Machine-learning estimates, not calculations

[estimated HSE06] ferroelectric orthorhombic HfO2, Ti_Hf-W_Hf complex: binding energy when E_F lies at mid-gap = 0.25 eV
[ML-HSE06] θ-Al2O3, nearest-neighbour pair of an empty Al lattice site and an empty Al lattice site: fixed-charge binding energy for v_Al(+1) + v_Al(+1) → v_Al–v_Al(+2) = 0.38 eV
[estimated HSE06] ceria (CeO2) in Fm-3m, nearest-neighbor pair of Ta substituting for Ce and a B atom occupying a Ce site: association energy for B_Ce(+1) + Ta_Ce(+1) → B_Ce–Ta_Ce(+2) = 0.55 eV
[surrogate HSE06] β-Ga2O3, single Be atom replacing Ga in the first coordination shell of the O_i defect: binding energy (positive if they attract) (Be_Ga(-1) + O_i(0) → Be_Ga–O_i(-1)) = 0.56 eV
[estimated HSE06] alpha-quartz SiO2, Ag on Si's site next to As on O's site: E_B (neutral) = 6.56 eV
[ML-HSE06] bixbyite Sc2O3, Ca on the Sc sublattice in the first coordination shell of Hf substituting for Sc: binding energy with pair and constituents neutral = 4.97 eV
[ML-estimated HSE06] HfZrO4 in Pc, 1NN complex of a vacancy left by a missing O atom with Be on the Hf sublattice, an ordered alloy: reaction energy gain for Be_Hf(0) + v_O(+2) → Be_Hf–v_O(+2) = 1.82 eV
[estimated HSE06] wurtzite GaN, Ge_Ga-La_Ga complex: complex binding energy for total charge +1 = 0.11 eV